Surrogate-model predictions

With ML-predicted r²SCAN+rVV10, we obtain for I4/mmm MoSi2(110) on Fm-3m NaF(100) (remark: this method failed a lab check: work of separation) a work of separation of 0.6 J/m².

Calculations on a Fe (111)/LiTl (111) junction with ML-predicted r²SCAN+rVV10 yield a work of separation of 2.2 J/m².

Calculations on a Bi₁₂GeO₂₀ (100)/AgTaF₆ (001) junction with ML-predicted r²SCAN+rVV10 yield a work of separation of 0.8 J/m².

With ML-predicted r²SCAN+rVV10, we obtain for NbO (110) (niobium monoxide structure) covered by Ni (111) (remark: this method has passed no lab check, and failed one on pairs that react) a work of separation of 3.3 J/m².

With ML-predicted r²SCAN+rVV10, we obtain for a Zn (0001)/LiPd (101̄0) junction a work of separation of 2.7 J/m².

With ML-predicted r²SCAN+rVV10, we obtain for a Ta₂Si (211)/LiPd (0001) junction a work of separation of 3.7 J/m².

With ML-predicted r²SCAN+rVV10, we obtain for an YGa₂ (101̄1)/YGe₃ (001) junction a work of separation of 1.9 J/m².

With ML-predicted r²SCAN+rVV10, we obtain for a LaCuOSe (102)/BaZrO₃ (110) junction a work of separation of 1.3 J/m².

Calculations on Pm-3m LaCd(100) on P4/mmm MnPt(101) with ML-predicted r²SCAN+rVV10 yield a work of separation of 2.8 J/m².

Calculations on a LiGa (110)/AgGaTe₂ (101) junction with ML-predicted r²SCAN+rVV10 (remark: this method failed a lab check: work of separation) yield a work of separation of 1.1 J/m².

With ML-predicted r²SCAN+rVV10, we obtain for a TiO (201̄)/Ir₂Si (001) junction a work of separation of 3.4 J/m².

With ML-predicted r²SCAN+rVV10, we obtain for P21/m Ta2Se3(10-1) on P21/c Ba3P14(010) (remark: this method failed a lab check: work of separation) a work of separation of 0.6 J/m².

With ML-predicted r²SCAN+rVV10, we obtain for a W₂C (101)/YPO₄ (100) junction (remark: this method failed a lab check: work of separation) a work of separation of 1.5 J/m².

With ML-predicted r²SCAN+rVV10, we obtain for a HoTl (111)/MgB₉N (0001) junction (remark: this method failed a lab check: work of separation) a work of separation of 2.8 J/m².

With ML-predicted r²SCAN+rVV10, we obtain for Im-3m K(111) on Cmcm Al2TiO5(011) (remark: this method failed a lab check: work of separation) a work of separation of 0.8 J/m².

Calculations on a CuAl₂ (110)/KLaTe₂ (011̄2) junction with ML-predicted r²SCAN+rVV10 (remark: this method failed a lab check: work of separation) yield a work of separation of 0.8 J/m².